Surrogate-model predictions

Re(0001) on NaCl(001) (rock salt structure)
functional: ML-r2SCAN+rVV10
remark: this method failed a lab check: a work of adhesion's change between two substrates
work of separation: 0.4 J/m²

I-42d CuBSe2(110) on P4/nmm BiOF(001)
functional: ML-r2SCAN+rVV10
work of separation: 0.4 J/m²